At the ML-DFT-r2SCAN level, MoAgO3F (space group P21/m) shows a ΔEf of -1.8 eV per atom.
At the ML-vdW-DF-cx level, VSiBi (space group I-4m2) shows a predicted band-gap energy of 0.0 eV.
According to an ML model of a dielectric-dependent hybrid with spin–orbit coupling, the SrTiO3–Na0.5Ag0.5Nb0.25Sb0.75O3 heterointerface grown on K0.5Ag0.5TaO3(001) (remark: this method failed a lab check) has an Ec(Na0.5Ag0.5Nb0.25Sb0.75O3) - Ec(SrTiO3) of -0.7 eV.
According to ML-GW (G0W0 from r2SCAN), Pt2Sr3O7 (space group Cmc21) has a predicted band-gap energy of 1.6 eV.
According to ML-r2SCAN+D4, GaPoI(101) (space group Pnma) has an ionization energy of 5.7 eV.
At the ML-r2SCAN+rVV10 level, amorphous Zr35La31Al21Hf13 oxide (remark: a learned potential made the glass) shows an energy of formation from the elements of -3.6 eV per atom.
At the ML-DFT-r2SCAN level, Ge3B5AsN8 (space group P21/c) (temperature: 300 K) shows an isotopically pure lattice thermal conductivity of 47 W/(m·K).
According to ML-r2SCAN+rVV10, ScRh3(110) on ilmenite-type CaSnO3(10-14), fit 2 (remark: this method failed a lab check) has a W_sep of 2.2 J/m².
At the ML-DFT-r2SCAN level, Sr2AlRuO6 (space group P1) shows a CBM effective mass of 1.8 m₀.
According to ML-DFT-r2SCAN, MgLaSi (space group P4/nmm) has an intraband plasma frequency of 2.4 eV.
At the ML-DFT-r2SCAN level, Pt9Ti2Zr (space group R-3m) (remark: without LO-TO splitting) shows a maximum zone-center phonon frequency (no LO-TO splitting) of 232 1/cm.
At the ML-HSE06 with spin–orbit coupling level, In0.125Al0.5Ga0.375P/Al0.25Ga0.75As0.9375P0.0625 on InP(001) (remark: this method failed a lab check) shows an Ev(In0.125Al0.5Ga0.375P) - Ev(Al0.25Ga0.75As0.9375P0.0625) of -0.4 eV.